Task: estimate the ML-r2SCAN+rVV10 result for Pnma YF3(010) on Fm-3m K2S(110) (remark: this method failed a lab check).
Answer: work of separation 0.6 J m-2

Task: estimate the ML-r2SCAN result for Al3Ga2PtZr2Sc (Amm2).
Answer: B_0 125 GPa

Q: What does ML-r2SCAN+rVV10 give for the MoP2(021) [Cmc2_1]/BiCuS2(001) [Pnma] interface (remark: this method failed a lab check)?
A: The work of separation is 0.9 J m-2.

Q: What does ML-r2SCAN+D3 give for glassy S0.44Fe0.43Si0.07Ge0.06 (remark: a learned potential made the glass)?
A: The predicted E_gap (excl. tail states) is 2.1 eV.

Q: What does ML-r2SCAN give for the (010) surface of CuAl2O3(OH) (Pmn21) (from the bulk band edges)?
A: The IP is 3.9 eV.

Task: estimate the ML-r2SCAN result for MgHg2O3 (Cc).
Answer: low-frequency dielectric constant 15

Task: estimate the ML-r2SCAN and r2SCAN+rVV10 result for tricalcium diantimonide (P-3m1).
Answer: high-frequency dielectric constant 8.0

Task: estimate the ML-r2SCAN result for the (100) face of TaLaS4 (P2_1/c).
Answer: IP 6.3 eV

Q: What does ML-G0W0 with spin-orbit coupling give for TaLiTeO6 (P-31c)?
A: The predicted band gap is 5.0 eV.

Q: What does ML-HSE06 with spin–orbit coupling give for a Ga0.8125In0.1875Sb/In0.125Al0.625Ga0.25Sb heterostructure on InP(001) (remark: this method failed a lab check)?
A: The CBO (In0.125Al0.625Ga0.25Sb − In0.1875Ga0.8125Sb) is 0.1 eV.

Q: What does ML-r2SCAN give for the (1-10) face of Zr3YN5 (P1)?
A: The IP is 4.1 eV.

Task: estimate the ML-r2SCAN+rVV10 result for amorphous Sn68Ga19W7Mg6 oxide (remark: a learned potential made the glass).
Answer: mass density (ρ) 6.3 g/cm^3

Task: estimate the ML model of a dielectric-dependent hybrid with spin–orbit coupling result for BaSn0.25Ti0.75O3/BaSnO3 on Na0.5Ag0.5TaO3(001) (remark: this method failed a lab check).
Answer: VBO (BaSn0.25Ti0.75O3 − BaSnO3) 0.6 eV

Q: What does ML-r2SCAN give for Zn5Sm (P6/mmm)?
A: The room-temperature resistivity is 22 micro-ohm cm.

Q: What does ML-r2SCAN+rVV10 with HSE06 band edges give for P-3m1 HfSe2(0001) on R-3 MgPdF6(01-12), fit 2?
A: The VBO (HfSe2 − MgPdF6) is 3.9 eV.

Q: What does ML-r2SCAN+rVV10 give for amorphous B71Al29 oxide (remark: a learned potential made the glass)?
A: The modulus of elasticity is 50 GPa.

Q: What does ML-r2SCAN give for the (10-14) face of W3Yb2Cs6O15 (R-3c)?
A: The IP is 3.8 eV.

Q: What does ML-LDA give for Mo4TcSiCo2 (I4/mcm)?
A: The ΔE_f is -0.2 eV atom⁻¹.

Task: estimate the ML-r2SCAN result for Co7Sc4Si6 (Im-3m).
Answer: B_0 162 GPa

Task: estimate the ML-r2SCAN result for Ti5Zn3Hf2 (R-3m).
Answer: B_0 113 GPa

Task: estimate the ML-r2SCAN result for a neutral vacancy on the Tb sublattice in terbium orthoarsenate (P2_1/c) (Tb-rich).
Answer: defect formation energy 16.1 eV

Task: estimate the ML-r2SCAN+rVV10 result for the (001) surface of NiSe2O5 (C2/c).
Answer: surface energy γ 0.3 J m-2

Q: What does ML-r2SCAN give for Ni with Hg in solid solution (800 K)?
A: The segregation free energy at grain boundaries (ΔF_seg) is -0.8 eV.

Q: What does ML-HSE06 give for a vacancy on the Ge sublattice in Be2Ge2AsP3 (C2) (remark: further charges may be stable)?
A: The (+/0) defect level above the top of the valence band is 0.3 eV.